Machine-learning estimates for known or invented materials

amorphous SiO2/HfO2 with an oxide layer of 75% B and 25% Dy by ML-r²SCAN (remark: a learned potential made the glass; this method failed a lab check; the HfO2 is largely crystalline) -> threshold shift -0.230 V